Neural-network predictions:

ML-r²SCAN predicts that rhombohedral K4Tl3CoO8 (R-3m) has a predicted band-gap energy of 1.02 eV. ML-r²SCAN+rVV10 with HSE06 band edges predicts that Pb(111) on CaZrO3(001) (orthorhombic perovskite structure) has an electron injection barrier of 1.88 eV. ML-r²SCAN gives orthorhombic CaNi3Al2 (Cmmm) a bulk modulus B of 114 GPa. ML-r²SCAN+rVV10 predicts that amorphous In60Ag25W15 oxide (remark: a learned potential made the glass) has a modulus of elasticity of 82 GPa. ML-r²SCAN+rVV10 predicts that melt-quenched amorphous germanium-silicon-selenium (29 at.% Ge, 36 at.% Si and 35 at.% Se) (remark: a learned potential made the glass) has a density of 3.94 g/cm^3. ML-r²SCAN+rVV10 gives the cobalt aluminide (110)/yttrium orthoaluminate (100) interface (remark: this method failed a lab check) an interfacial work of separation of 1.50 J/m2. ML-r²SCAN predicts that orthorhombic MgFeIr (Imma) has a shear modulus of elasticity of 68 GPa. ML-r²SCAN with HSE06's shift gives amorphous Al49Ge35B16 oxide (remark: a learned potential made the glass; this method failed a lab check) a predicted Eg (Tauc) of 4.82 eV. ML-r²SCAN predicts that a neutral Fe vacancy in C15H14FeO4 (Cc) (Fe-rich) has an E_f of 2.53 eV. ML-r²SCAN predicts that monoclinic Y2MgMnO6(1 0 1) (C2/m) has a surface energy γ of 1.50 J/m2. ML-r²SCAN+rVV10 gives monoclinic AgSnSb2Te4 (P2/m) a bulk modulus B of 54 GPa. ML-GW (G0W0 from r²SCAN) gives rhombohedral In3VO7 (R3m) a predicted band-gap energy of 4.65 eV.